Neural-network predictions for known or invented materials (not simulated directly).

Within ML-r2SCAN+rVV10, the LaB$_6$(111)–Ir(001) interface (remark: this method failed a lab check) is found to have an ideal work of separation (W$_{sep}$) of 3.77 J/m².
Within ML-r2SCAN+rVV10, the YF$_3$(111)–Be(0001) interface (remark: this method failed a lab check) is found to have an ideal work of separation (W$_{sep}$) of 0.51 J/m².